Approximate values from a learned model for possibly hypothetical materials (not calculations):

amorphous Al39Si39Ni22 oxynitride with 60% N | ML-r2SCAN+rVV10 (remark: a learned potential made the glass) | mass density ρm: 3.41 g/cm3
amorphous Se0.55Ga0.21Si0.14Ge0.1 | ML-r2SCAN+rVV10 (remark: a learned potential made the glass) | mass density ρm: 4.31 g/cm3
amorphous silicon boron aluminum zirconium oxynitride (Si0.74B0.16Al0.07Zr0.03O0.614N0.848) | ML-r2SCAN+rVV10 (remark: a learned potential made the glass) | mass density ρm: 2.80 g/cm3
amorphous N77Hf23 oxide | ML-r2SCAN+rVV10 (remark: a learned potential made the glass) | mass density ρm: 4.53 g/cm3